Machine-learning estimates, not calculations

According to ML-predicted hybrid DFT (HSE06), a Ge–Be defect pair (Ge$_{\mathrm{Al}}$–Be$_{\mathrm{Al}}$) in corundum (aluminium oxide) (remark: shallow levels aren't counted) has a transition level above valence band (+2/+1) of 0.46 eV.
According to ML-hybrid DFT (HSE06), a S–Ge defect pair (S$_{\mathrm{C}}$–Ge$_{\mathrm{C}}$) in 4H-carborundum (remark: shallow levels aren't counted) has a transition level above valence band (+1/0) of 2.77 eV.
At the estimated hybrid DFT (HSE06) level, a vacancy–In defect pair (V$_{\mathrm{Hf}}$–In$_{\mathrm{Hf}}$) in baddeleyite-type hafnium dioxide (remark: shallow levels aren't counted) shows a transition level above valence band (-3/-5) of 2.44 eV.